Estimated by a model fitted to DFT

Task: estimate the ML-estimated HSE06 result for Sn on the In sublattice next to one Ba atom in place of a host In atom in bixbyite In2O3.
Answer: energy lowering upon pairing, Ba_In(-1) + Sn_In(+1) → Ba_In–Sn_In(0) 0.49 eV